# Estimates from a network trained on simulations for known or invented materials

With ML-r2SCAN, we obtain for the (0001) surface of U6Si5 (space group P-31m) a work function Φ of 2.95 eV.

With ML-r2SCAN, we obtain for cubic Y4Mg2B3P3(100) surface (space group Im-3m) a surface energy per unit area of 1.04 J/m2.

Calculations on Ti2BN (space group P-3m1) with ML-PBEsol yield a resistivity ρ at 300 K of 20.7 μΩ cm.

With ML-r2SCAN+rVV10, we obtain for MgGa2SiP4 (space group Pmc21) a mean κ_lat at room temperature with no phonon–isotope scattering (r2SCAN phonon BTE) of 29.1 W/m·K.

With ML-r2SCAN+D4, we obtain for tetragonal intermetallic Sc5Co2Cu(301) surface (space group I4/mcm) a surface energy per unit area of 1.46 J/m2.

With ML-r2SCAN, we obtain for Y3Si5 on AlGaN2(0001) an interface energy per unit area of 0.44 J/m2.

Calculations on a film of NaCl-type PaN(100) on cubic KBr(100) with ML-r2SCAN+rVV10 (remark: this method failed a lab check) yield an interfacial work of separation of 0.40 J/m2.

With ML-r2SCAN+rVV10, we obtain for the RhTe2–monolayer GaSe interface an unrelaxed work of separation W_sep of 0.26 J/m2.